## CoGaAl₂O₆ [Cm, no. 8]
ML-r²SCAN results
hole effective mass mp*: 7.7 mₑ

## Ta₃Mg₂As₄ [C2/m, no. 12], (010) surface
ML-r²SCAN+rVV10 results
vacuum work function: 4.11 eV

## ErAu/SiGe (001) Schottky contact
ML-r²SCAN results
interfacial energy per unit area (γ_int): 0.22 J/m^2

## SrYMn2Ge4 [I-4m2]
ML-PBEsol results
modulus of rigidity: 47.6 GPa

## Ca₅MgGa₄ [P4/mmm, no. 123]
ML-r²SCAN results
formation enthalpy: -0.38 eV/atom

## CeInO₃ [Pnma, no. 62]
ML-GW (G0W0@r²SCAN) results
estimated bandgap energy: 1.79 eV

## Ag₂Pd₄Al₃ [Cmce, no. 64], (021) surface
ML-r²SCAN results
vacuum work function: 4.46 eV

## AmB₄S₆O₂₆ [C2/c, no. 15]
ML-r²SCAN results
estimated bandgap energy: 0.71 eV

## BaTm₂Te₄ [Pnma, no. 62], (101) surface
ML-r²SCAN+rVV10 results
remark: 4f levels left out
E_vac − E_VBM: 5.08 eV

## junction between GaP₁₋ₓSbₓ (x = 0.625) and ZnₓMg₁₋ₓSe (x = 0.9375), coherently strained to (001)-oriented GaAs
ML-HSE06+SOC results
remark: this method failed a lab check
valence-band edge of GaP₀.₃₇₅Sb₀.₆₂₅ above that of Zn₀.₉₃₇₅Mg₀.₀₆₂₅Se: 1.61 eV

## Mo₃B₂ [P4/mbm, no. 127], (301) surface
ML-PBEsol results
specific surface energy: 3.35 J/m^2

## AgCu₄O(PO₄)₂Cl [P2₁/c, no. 14]
ML-r²SCAN results
hole effective mass mp*: 8.4 mₑ